ML-r2SCAN gives ZnYb2C2 (space group No. 139) an electron-phonon resistivity at 300 K of 25.7 uOhm cm. ML-r2SCAN gives PtSrSi (space group No. 198) an electron-phonon resistivity at 300 K of 24.6 uOhm cm.